ML estimates for possibly hypothetical materials

tetragonal Ba7CaO16 (space group I4/mmm, #139), evaluated at temperature T = 300 K | ML-DFT (r2SCAN) | median free path (heat carriers) 6.5 nm
tetragonal As8K12Mg9N4Zn3 (space group I-4m2, #119), evaluated at temperature T = 300 K | ML-DFT (r2SCAN) | median free path (heat carriers) 15.1 nm
Rb14Cd2O9 (space group P-3), at 300 K | ML-r2SCAN+U | median free path (heat carriers) 18.9 nm
monoclinic KNdZnTe3 (potassium neodymium zinc telluride) (space group P2_1, #4), evaluated at temperature T = 300 K | ML-r2SCAN+rVV10 | median free path (heat carriers) 16.2 nm
RbGdZnSe3 (space group Cmcm), at 300 K | ML-DFT (r2SCAN) | median free path (heat carriers) 13.1 nm
tetragonal Ba3Al2O6 (barium aluminum oxide) (space group I4/mmm, #139), evaluated at temperature T = 300 K | ML-r2SCAN+U | median free path (heat carriers) 24.4 nm
hexagonal OSrTeZn (space group P6_3mc, #186), evaluated at temperature T = 300 K | ML-DFT (r2SCAN) | median free path (heat carriers) 21.5 nm
rhombohedral AgAlBiS8ScY2 (space group R3, #146), evaluated at temperature T = 300 K | ML-DFT (r2SCAN) | median free path (heat carriers) 25.6 nm
Mg3CuIrO6 (space group C2/c), at 300 K | ML-DFT (r2SCAN) | median free path (heat carriers) 43 nm
orthorhombic BiIn2P5Si (space group Pmm2, #25), evaluated at temperature T = 300 K | ML-DFT (r2SCAN) | median free path (heat carriers) 74 nm
rhombohedral Sr11Cr6W2O31 (strontium chromium tungsten oxide) (space group R3m, #160), evaluated at temperature T = 300 K | ML-r2SCAN+U | median free path (heat carriers) 11.7 nm
monoclinic ScS2 (scandium sulfide) (space group C2/m, #12), evaluated at temperature T = 300 K | ML-r2SCAN+rVV10 | median free path (heat carriers) 25.9 nm